Surrogate-model predictions

| Crystal | Method | Remark | Result |
|---|---|---|---|
| film of In (101) on N-terminated Ta₂N (0001) | estimated r²SCAN+rVV10 | this method has passed no lab check, and failed one on pairs that react | work of interfacial separation per unit area 1.13 J/m2 |
| orthorhombic BiTi₈O₇ (010)/cubic GeTe (100) interface | estimated r²SCAN+rVV10 | this method failed a lab check: work of separation | interface separation energy 0.92 J/m2 |
| orthorhombic IrGe (101)/trigonal CaMg₂Bi₂ (0001) interface | estimated r²SCAN+rVV10 | this method failed a lab check: work of separation | interface separation energy 1.61 J/m2 |
| cubic LaMg₃ (100)/tetragonal Ca₄Sb₂O (001) interface | estimated r²SCAN+rVV10 | this method failed a lab check: work of separation | interface separation energy 0.81 J/m2 |
| film of Ru (0001) on LaScO₃ (010) | estimated r²SCAN+rVV10 | this method failed a lab check: a work of adhesion's change between two substrates | work of interfacial separation per unit area 1.49 J/m2 |
| hexagonal Cd (0001)/cubic AuZn (110) interface | estimated r²SCAN+rVV10 | - | interface separation energy 1.5 J/m2 |
| cubic GaSb (100)/cubic AlSb (100) interface | estimated r²SCAN+rVV10 | - | interface separation energy 2.08 J/m2 |
| cubic Au (100)/tetragonal HfSiS (001) interface | estimated r²SCAN+rVV10 | - | interface separation energy 0.84 J/m2 |
| hexagonal Ta₄AlC₃ (0001)/orthorhombic Sr₂PdO₃ (001) interface | estimated r²SCAN+rVV10 | this method failed a lab check: work of separation | interface separation energy 1.76 J/m2 |
| tetragonal Zr₂Si (101)/cubic SrSe (100) interface | estimated r²SCAN+rVV10 | this method failed a lab check: work of separation | interface separation energy 1.23 J/m2 |
| hexagonal Zr (0001)/orthorhombic Cu₂SnTe₃ (010) interface | estimated r²SCAN+rVV10 | - | interface separation energy 2.3 J/m2 |
| cubic NbRh₃ (111)/cubic Rb₂O (110) interface | estimated r²SCAN+rVV10 | this method failed a lab check: work of separation | interface separation energy 1.54 J/m2 |
| W (100) (Im3̄m)/tetragonal Ti₄O₅ (100) interface | estimated r²SCAN+rVV10 | - | interface separation energy 3.83 J/m2 |
| film of Ca (111) on SrMoO₄ (001) | estimated r²SCAN+rVV10 | this method failed a lab check: a work of adhesion's change between two substrates | work of interfacial separation per unit area 1.27 J/m2 |
| cubic TiN (100)/monoclinic BiS₂ (101̄) interface | estimated r²SCAN+rVV10 | this method failed a lab check: work of separation | interface separation energy 1.08 J/m2 |
| cubic Li (100)/tetragonal Ti₂N (111) interface | estimated r²SCAN+rVV10 | - | interface separation energy 1.66 J/m2 |